Approximate values: calculated results with some random noise added.

The migration barrier (in all three dimensions) obtained with approximate DFT (r2SCAN) for Sc migration by the vacancy mechanism in ZnS (F-43m, zinc-blende, on Zn's site, paired with a vacancy of Zn, charge -1) is 1.1 eV.
In approximate hybrid DFT (HSE06), the transition level below conduction band (+3/+2) associated with Cl on O's site next to F on O's site in α-Al2O3 (R-3c) (remark: a lower state of Cl_O–F_O(+3) may be missing) is about 8.26 eV.
Based on approximate PBE0, the metastable transition level above valence band (+2/+1) for a nitrogen–vacancy defect pair (NO–VIn) in cubic indium oxide is estimated at 3.44 eV.
System: a boron–nitrogen defect pair (BGe–NGe) in germanium; functional: approximate hybrid DFT (HSE06); binding energy (positive if they attract) (B_Ge(-1) + N_Ge(-1) + 2 e⁻ → B_Ge–N_Ge(-4)): -0.29 eV.
Result for Mg on Zr's site next to a vacancy of O in monoclinic ZrO2 (P21/c), approximate PBE0 level, binding energy (positive if they attract) (Mg_Zr(-2) + v_O(0) → Mg_Zr–v_O(-2)): about 0.65 eV.
What does approximate r2SCAN+rVV10 with HSE06 band edges give for the valence offset (film less substrate) of P42/mnm GeO2(110) on Fdd2 Sr3As4(110)? -3.5 eV.
In the approximate DFT (r2SCAN) description of the Ni(Fe) alloy at 600 K, the segregation energy at the deepest site is -0.04 eV.
Evaluating the free energy of segregation to grain boundaries for the W(Co) alloy at 900 K with approximate DFT (r2SCAN) gives -1.17 eV.
